{"compound": "CaCd3Zn12S16(001)", "space_group": "I-4m2, #119", "method": "ML-DFT (r2SCAN)", "specific surface energy [J m-2]": 0.68}
{"compound": "Cs3InBi2", "space_group": "P21/c", "system": "(110) surface", "method": "ML-r²SCAN+rVV10", "specific surface energy [J m-2]": 0.23}